# Surrogate-model predictions for possibly hypothetical materials

With ML-QSGW, we obtain for monoclinic Sr3Bi2Se6 (space group C2/m) a predicted band gap of 2.1 eV.
Calculations on orthorhombic Hf3Zr2Sn7O24 (space group Immm) with an ML model of an optimally tuned hybrid with spin-orbit coupling yield a predicted band gap of 4.7 eV.
Calculations on Zn3InCo6Te11 (space group P-6) with ML-HSE06 yield a predicted band gap of 0.3 eV.
With ML-HSE06, we obtain for triclinic Cd7ZnNHTe8 (space group P1) a predicted band gap of 1.4 eV.
With ML-HSE06, we obtain for tetragonal KNaMoO2F4 (space group P4/nmm) a predicted band gap of 4.1 eV.
With ML-HSE06, we obtain for ZrTeS4 (space group C2/m) a predicted band gap of 1.3 eV.
With ML-G0W0 with spin-orbit coupling, we obtain for tetragonal Rb2Na4Ba6Sr3Te12 (space group P4/mmm) a predicted band gap of 2.8 eV.
Calculations on tetragonal MgGaAlO4 (space group P4122) with ML-evGW0 yield a predicted band gap of 7.3 eV.
With ML-G0W0 with spin-orbit coupling, we obtain for monoclinic Mg3CoHg2Se6 (space group C2) a predicted band gap of 1.9 eV.
With ML-HSE06, we obtain for tetragonal Ni2UF8 (space group I4/mmm) a predicted band gap of 3.5 eV.
Calculations on rhombohedral GeS (germanium(II) sulfide) (space group R-3m) with ML-HSE06 yield a predicted band gap of 0.4 eV.
With ML-HSE06, we obtain for cubic SrMgNiH4 (space group P213) a predicted band gap of 2.7 eV.
With ML-HSE06, we obtain for tetragonal Ge2SiSe6 (space group P42/mnm) a predicted band gap of 1.3 eV.
With ML-HSE06, we obtain for cubic Mg2OsH6 (space group Fm-3m) a predicted band gap of 4.6 eV.
Calculations on monoclinic Rb3In2Sb2NCl12 (space group Cc) with ML-HSE06 yield a predicted band gap of 3.5 eV.
Calculations on Sb2(SO4)3 (space group P21/c) with ML-HSE06 yield a predicted band gap of 5.7 eV.
With ML-HSE06, we obtain for Na4CoGeO6 (space group C2) a predicted band gap of 2.9 eV.
With ML-HSE06, we obtain for Y2Sc3V5In5O20 (space group Pc) a predicted band gap of 1.4 eV.
With ML-HSE06, we obtain for rhombohedral Ca3La3ScSe8 (space group R-3m) a predicted band gap of 0.0 eV.
Calculations on La2Zr2O7 (space group I4/m) with ML-G0W0 with spin-orbit coupling yield a predicted band gap of 5.9 eV.
With ML-HSE06, we obtain for ZnHfWO6 (space group P-1) a predicted band gap of 4.6 eV.
Calculations on rhombohedral AgPuF6 (space group R-3) with ML-HSE06 yield a predicted band gap of 1.9 eV.
With ML-HSE06, we obtain for orthorhombic Rb18Re3TeAsP12 (space group Amm2) a predicted band gap of 1.3 eV.
Calculations on monoclinic MgIn10Se10S6 (space group P21/c) with ML-GW (G0W0 from r2SCAN) yield a predicted band gap of 1.5 eV.